Machine-learning estimates, not calculations

{"formula": "sapphire (aluminium oxide)", "case": "Li–Ge complex (Li_{Al}–Ge_{Al})", "xc": "estimated HSE06", "remark": "shallow levels aren't counted", "(-/3-) thermodynamic transition level above the valence band edge [eV]": 6.52}
{"formula": "beta-gallia", "sg": "C2/m, no. 12", "case": "Cu–C complex (Cu_{Ga}–C_{O})", "xc": "ML-estimated HSE06", "complex binding energy (positive = bound) for Fermi energy at mid-gap [eV]": 3.86}